{"compound": "CaCu₂Zn₂", "space_group": "R3m, #160", "method": "ML-r²SCAN", "formation enthalpy [eV atom⁻¹]": -0.2}
{"compound": "interface of ZnₓCd₁₋ₓTe (x = 0.25) with InSb (substrate: CdTe(001))", "method": "ML-HSE06+SOC", "remark": "this method failed a lab check", "valence-band edge of Zn₀.₂₅Cd₀.₇₅Te above that of InSb [eV]": -0.6}
{"compound": "amorphous Ge38As18Se21S23", "method": "ML-r²SCAN+rVV10", "remark": "a learned potential made the glass", "density [g/cc]": 4.2}
{"compound": "MgCrSi₂O₆", "space_group": "Pbca, #61", "method": "ML-r²SCAN+U", "mh* [m0]": 21}
{"compound": "Y₃Ni₂Sn₇(111) slab", "space_group": "Cmmm, #65", "method": "an ML model of the study of adsorption in HSE06 (starting from r²SCAN's structures)", "ΔE_ads(CO) at the HSE06 level [eV]": -1.4}
{"compound": "Nb₂CoRh₅(013) slab", "space_group": "Amm2, #38", "method": "ML-r²SCAN", "E_vac − EF [eV]": 4.6}
{"compound": "NaAl₄", "space_group": "Imma, #74", "method": "ML-r²SCAN", "formation enthalpy [eV atom⁻¹]": 0.0}
{"compound": "LiC₂O₂", "space_group": "C2/m, #12", "method": "ML-r²SCAN", "mh* [m0]": 3.1}
{"compound": "ordered Cd₀.₈Zn₀.₂S", "space_group": "R3m, #160", "system": "Sᵢ center", "method": "ML-HSE", "remark": "further charges may be stable", "trap level Et − Ev (+1/0) [eV]": 0.5}
{"compound": "interface of AgNbO₃ with KₓNa₁₋ₓNbO₃ (x = 0.5) (substrate: PbHf₀.₇₅Ti₀.₂₅O₃(001))", "method": "an ML model of a dielectric-dependent hybrid+SOC", "remark": "this method failed a lab check", "valence-band edge of AgNbO₃ above that of K₀.₅Na₀.₅NbO₃ [eV]": 0.5}
{"compound": "interface of BaSnₓTi₁₋ₓO₃ (x = 0.25) with SrHfO₃ (substrate: K₀.₅Ag₀.₅SbO₃(001))", "method": "an ML model of a dielectric-dependent hybrid+SOC", "remark": "this method failed a lab check", "valence-band edge of BaSn₀.₂₅Ti₀.₇₅O₃ above that of SrHfO₃ [eV]": 0.4}
{"compound": "amorphous Te₅₂As₂₈Se₁₂Ga₈", "method": "ML-r²SCAN+D3", "remark": "a learned potential made the glass", "estimated band gap Eg excluding band-tail states [eV]": 1.1}